# A fitted model's guesses for materials that may not exist

ML-DFT-r2SCAN predicts that the largely disordered Ta3Hf/amorphous ZrO2 interface (remark: a learned potential made the glass) has a work of separation with slabs frozen at the interface geometry of 4.2 J/m^2.
ML-DFT-r2SCAN predicts that the Sb3Sr/amorphous HfSiO4 interface (remark: a learned potential made the glass) has a work of separation with slabs frozen at the interface geometry of 1.1 J/m^2.
ML-DFT-r2SCAN gives the crystalline Nb3Au/amorphous HfO2 interface (remark: a learned potential made the glass) a work of separation with slabs frozen at the interface geometry of 2.9 J/m^2.
ML-DFT-r2SCAN gives the Tc3Ni/amorphous HfO2 interface (remark: a learned potential made the glass) a work of separation with slabs frozen at the interface geometry of 2.4 J/m^2.
ML-DFT-r2SCAN gives the Zr3Nb/amorphous Al2O3 interface (remark: a learned potential made the glass) a work of separation with slabs frozen at the interface geometry of 3.7 J/m^2.
ML-DFT-r2SCAN predicts that the crystalline Zr3HfN4/amorphous Al2O3 interface (remark: a learned potential made the glass) has a work of separation with slabs frozen at the interface geometry of 1.3 J/m^2.
ML-DFT-r2SCAN gives the crystalline W3Ti/amorphous Al2O3 interface, interfacial oxygen 2 nm⁻² (remark: a learned potential made the glass) a work of separation with slabs frozen at the interface geometry of 2.5 J/m^2.
ML-DFT-r2SCAN gives the crystalline Zr3TiC4/amorphous Al2O3 interface (remark: a learned potential made the glass) a work of separation with slabs frozen at the interface geometry of 1.9 J/m^2.
ML-DFT-r2SCAN predicts that the Ru3Y/amorphous SiO2 interface (remark: a learned potential made the glass) has a work of separation with slabs frozen at the interface geometry of 1.9 J/m^2.
ML-DFT-r2SCAN gives the CaGa/amorphous HfO2 interface (remark: a learned potential made the glass) a work of separation with slabs frozen at the interface geometry of 2.7 J/m^2.
ML-DFT-r2SCAN gives the TiBe/amorphous SiO2 interface (remark: a learned potential made the glass) a work of separation with slabs frozen at the interface geometry of 3.1 J/m^2.
ML-DFT-r2SCAN predicts that the crystalline SrZrRu2/amorphous HfO2 interface (remark: a learned potential made the glass) has a work of separation with slabs frozen at the interface geometry of 3.1 J/m^2.
ML-DFT-r2SCAN gives the W3Cu/amorphous HfSiO4 interface (remark: a learned potential made the glass) a work of separation with slabs frozen at the interface geometry of 1.4 J/m^2.
ML-DFT-r2SCAN predicts that the Ru3Rh/amorphous HfSiO4 interface (remark: a learned potential made the glass) has a work of separation with slabs frozen at the interface geometry of 1.0 J/m^2.
ML-DFT-r2SCAN gives the Sb/amorphous HfSiO4 interface (remark: a learned potential made the glass) a work of separation with slabs frozen at the interface geometry of 0.2 J/m^2.
ML-DFT-r2SCAN gives the Ni3Bi/amorphous HfSiO4 interface (remark: a learned potential made the glass) a work of separation with slabs frozen at the interface geometry of 0.2 J/m^2.
ML-DFT-r2SCAN predicts that the crystalline Al3Mo/amorphous Al2O3 interface (remark: a learned potential made the glass) has a work of separation with slabs frozen at the interface geometry of 1.5 J/m^2.
ML-DFT-r2SCAN predicts that the CrSi/amorphous Al2O3 interface (remark: a learned potential made the glass) has a work of separation with slabs frozen at the interface geometry of 1.1 J/m^2.
ML-DFT-r2SCAN gives the crystalline Mo3HfN4/amorphous Al2O3 interface (remark: a learned potential made the glass) a work of separation with slabs frozen at the interface geometry of 1.7 J/m^2.
ML-DFT-r2SCAN gives the crystalline HfMoC2/amorphous HfO2 interface, interfacial oxygen 7 nm⁻² (remark: a learned potential made the glass) a work of separation with slabs frozen at the interface geometry of 3.1 J/m^2.
ML-DFT-r2SCAN predicts that largely disordered Ti on amorphous ZrO2 with 4.5 O/nm² between them (remark: a learned potential made the glass) has a work of separation with slabs frozen at the interface geometry of 4.6 J/m^2.
ML-DFT-r2SCAN gives largely disordered La3Ti on amorphous ZrO2 (remark: a learned potential made the glass) a work of separation with slabs frozen at the interface geometry of 4.3 J/m^2.
ML-DFT-r2SCAN gives the Cr3Fe/amorphous ZrO2 interface (remark: a learned potential made the glass) a work of separation with slabs frozen at the interface geometry of 3.2 J/m^2.
ML-DFT-r2SCAN gives ZrY on amorphous Al2O3 with 4.5 O/nm² between them (remark: a learned potential made the glass) a work of separation with slabs frozen at the interface geometry of 3.3 J/m^2.
ML-DFT-r2SCAN predicts that Ni3Ag on amorphous HfO2 (remark: a learned potential made the glass) has a work of separation with slabs frozen at the interface geometry of 1.1 J/m^2.
ML-DFT-r2SCAN predicts that the crystalline Y/amorphous ZrO2 interface (remark: a learned potential made the glass) has a work of separation with slabs frozen at the interface geometry of 5.0 J/m^2.
ML-DFT-r2SCAN predicts that the largely disordered Ca3Mo/amorphous HfO2 interface, interfacial oxygen 2 nm⁻² (remark: a learned potential made the glass) has a work of separation with slabs frozen at the interface geometry of 3.4 J/m^2.
ML-DFT-r2SCAN gives the InNi/amorphous HfSiO4 interface (remark: a learned potential made the glass) a work of separation with slabs frozen at the interface geometry of 0.3 J/m^2.
ML-DFT-r2SCAN gives the largely disordered PtTl/amorphous HfO2 interface, interfacial oxygen 4.5 nm⁻² (remark: a learned potential made the glass) a work of separation with slabs frozen at the interface geometry of 2.1 J/m^2.
ML-DFT-r2SCAN predicts that the BeIn/amorphous SiO2 interface (remark: a learned potential made the glass) has a work of separation with slabs frozen at the interface geometry of 0.4 J/m^2.
ML-DFT-r2SCAN gives the Au3Sn/amorphous HfO2 interface (remark: a learned potential made the glass) a work of separation with slabs frozen at the interface geometry of 0.6 J/m^2.
ML-DFT-r2SCAN predicts that the largely disordered LaNi/amorphous Al2O3 interface, interfacial oxygen 7 nm⁻² (remark: a learned potential made the glass) has a work of separation with slabs frozen at the interface geometry of 2.8 J/m^2.